Surrogate-model predictions

| Formula | Space group | System | Theory | Result |
|---|---|---|---|---|
| monoclinic Ga2O3 | - | Nb_Ga-Zn_Ga complex | ML-predicted HSE06 | binding energy (positive if they attract) (Nb_Ga(+1) + Zn_Ga(-1) → Nb_Ga–Zn_Ga(0)) 0.58 eV |
| cubic In2O3 | - | magnesium at an indium site paired with rhenium on the indium site | surrogate HSE06 | neutral-state association energy 2.39 eV |
| alpha-Al2O3 | R-3c | single Si atom replacing Al directly beside Si on the Al sublattice | ML-estimated HSE06 | energy lowering upon pairing, Si_Al(+1) + Si_Al(+1) → Si_Al–Si_Al(+2) -0.4 eV |
| wurtzite GaN | - | I_N-La_Ga pair | surrogate HSE06 | binding energy (positive if they attract) (between neutral defects) 0.34 eV |
| 3C-SiC | F-43m | Mn on Si's site next to vanadium (V, which isn't a vacancy) on C's site | surrogate DFT-HSE06 | E_bind (> 0 is attractive) for p-type limit, EF = Ev 0.38 eV |
| zinc-blende ZnSe | - | nearest-neighbor pair of a Cu interstitial and a Li atom occupying a Zn site | ML-HSE06 | pair binding energy at total charge 0 0.71 eV |
| HfZrO4 | Pc | C substituting for O beside a Be atom occupying a Zr site, an ordered alloy | ML-estimated HSE06 | binding energy when E_F lies at mid-gap 4.15 eV |
| orthorhombic Si2N2O | - | Cu on the Si sublattice and Ti occupying one Si site on neighbouring sites | ML-HSE06 | fixed-charge binding energy (q = -2) 0.42 eV |